These calculated values have been blurred a little, so none is exact

| crystal | case | theory | binding energy (positive if they attract) (Sr_Hf(-2) + Y_Hf(-1) → Sr_Hf–Y_Hf(-3)) [eV] |
|---|---|---|---|
| polar orthorhombic HfO2 | Sr in place of one Hf atom next to Y replacing a Hf atom | approximate HSE06 | 0.12 |